| compound | method | remark | contact angle [degrees] |
|---|---|---|---|
| Re(0001)/delafossite-structured PtCoO2(01−12) | ML-r2SCAN+rVV10 | this method failed a lab check | 93 |
| Pt(111)/Al-terminated aluminium diboride-structured AlB2(10−14) | ML-r2SCAN+rVV10 | this method failed a lab check | 13 |
| Hf(0001)/paratellurite-structured TeO2(100) | ML-r2SCAN+rVV10 | this method failed a lab check | 20 |
| Al(111)/orthorhombic perovskite-structured SrSnO3(001) | ML-r2SCAN+rVV10 | this method failed a lab check | 23 |
| Fe(110)/Sr-terminated orthorhombic perovskite-structured SrZrO3(101) | ML-r2SCAN+rVV10 | this method failed a lab check | 121 |
| Co(0001)/matlockite-structured LaOBr(001) | ML-r2SCAN+rVV10 | this method failed a lab check | 144 |
| Ta(110)/X2 oxyorthosilicate-structured Y2SiO5(001) | ML-r2SCAN+rVV10 | this method failed a lab check | 117 |
| Nb(110)/ThH2-structured Pt2Si(112) | ML-r2SCAN+rVV10 | this method failed a lab check | 45 |
| Zn(0001)/rock salt-structured BaO(110) | ML-r2SCAN+rVV10 | this method failed a lab check | 13 |
| Cu3Au(111)/bixbyite-structured Sc2O3(110) | ML-r2SCAN+rVV10 | this method failed a lab check | 112 |
| Zn(0001) on B-ended W2B(001) (CuAl2 structure) | ML-r2SCAN+rVV10 | this method failed a lab check | 0 |
| TiAl(101)/Pb-terminated tetragonal perovskite-structured PbTiO3(100) | ML-r2SCAN+rVV10 | this method failed a lab check | 115 |
| Pt(111) on Si-ended Ti3SiC2(0001) (312 MAX structure) | ML-r2SCAN+rVV10 | this method failed a lab check | 0 |
| Ti(0001)/rock salt-structured NbC(001) | ML-r2SCAN+rVV10 | this method failed a lab check | 48 |
| Au(111)/Mo-terminated A15-structured Mo3Si(110) | ML-r2SCAN+rVV10 | this method failed a lab check | 0 |
| Sn(100)/anti-rutile-structured Ti2N(110) | ML-r2SCAN+rVV10 | this method failed a lab check | 0 |
| Sn(100) on Pt2Si(100) (ThH2 structure) | ML-r2SCAN+rVV10 | this method failed a lab check | 0 |
| Co(0001) on Si-ended Ti3SiC2(0001) (312 MAX structure) | ML-r2SCAN+rVV10 | this method failed a lab check | 52 |
| Pd(111)/Ga-terminated 211 MAX-structured Ti2GaC(0001) | ML-r2SCAN+rVV10 | this method failed a lab check | 1 |
| Bi(0001)/rock salt-structured ScN(001) | ML-r2SCAN+rVV10 | this method failed a lab check | 47 |
| Ni(001)/rock salt-structured TiC(001) | ML-r2SCAN+rVV10 | this method failed a lab check | 76 |
| Cr(110)/ruthenium diboride-structured OsB2(210) | ML-r2SCAN+rVV10 | this method failed a lab check | 70 |
| Li(110) on N-ended TaN(10−12) (tungsten carbide structure) | ML-r2SCAN+rVV10 | this method failed a lab check | 0 |
| Pd(001) on KCl(001) (rock salt structure) | ML-r2SCAN+rVV10 | this method failed a lab check | 136 |
| CuPd(110)/rock salt-structured VN(001) | ML-r2SCAN+rVV10 | this method failed a lab check | 84 |
| Be(0001)/ζ-Fe2N-structured Mo2C(101) | ML-r2SCAN+rVV10 | this method failed a lab check | 36 |
| Al3Sc(111)/β-YF3-structured YF3(111) | ML-r2SCAN+rVV10 | this method failed a lab check | 125 |
| Ti(0001)/calcite-structured CaCO3(10−14) | ML-r2SCAN+rVV10 | this method failed a lab check | 112 |
| Mo(110) on LaB6(111) (calcium hexaboride structure) | ML-r2SCAN+rVV10 | this method failed a lab check | 94 |
| Bi(0001)/cubic perovskite-structured KTaO3(110) | ML-r2SCAN+rVV10 | this method failed a lab check | 89 |
| Ag(111)/MnP-structured NiSi(111) | ML-r2SCAN+rVV10 | this method failed a lab check | 37 |
| Au(001)/Al-terminated 211 MAX-structured Nb2AlC(0001) | ML-r2SCAN+rVV10 | this method failed a lab check | 0 |